Estimates for ideal, clean interfaces

Q: What does ML-r2SCAN+rVV10 give for Pnna BiNbO4(010) on P63/mmc InGaO3(0001)?
A: The interfacial work of separation is 1.19 J/m².

Task: estimate the ML-r2SCAN+rVV10 result for P-6m2 ZrTe(10-11) on Pnma BaBr2(100) (remark: this method failed a lab check: work of separation).
Answer: interfacial work of separation 0.9 J/m²

Task: estimate the ML-r2SCAN+rVV10 result for Mn₂Au (001) grown on MgAu (110).
Answer: interfacial work of separation 2.19 J/m²

Task: estimate the ML-r2SCAN+rVV10 result for the interface between CuPd (110) and O-ended delafossite-structured PdCoO₂ (0001) (remark: this method has passed no lab check, and failed one on pairs that react).
Answer: interfacial work of separation 2.92 J/m²

Task: estimate the ML-r2SCAN+rVV10 result for R-3c GaF3(01-12) on 4H SiC(0001)A.
Answer: interfacial work of separation 2.42 J/m²

Q: What does ML-r2SCAN+rVV10 give for the interface between Hf (0001) and TiO₂ (001) (anatase type) (remark: this method failed a lab check: a work of adhesion's change between two substrates)?
A: The interfacial work of separation is 2.75 J/m².

Task: estimate the ML-r2SCAN+rVV10 result for IrGe₄ (0001) grown on cubic TaN (100).
Answer: interfacial work of separation 2.17 J/m²

Q: What does ML-r2SCAN+rVV10 give for HfSi₂ (010) grown on Tl (101̄0)?
A: The interfacial work of separation is 1.73 J/m².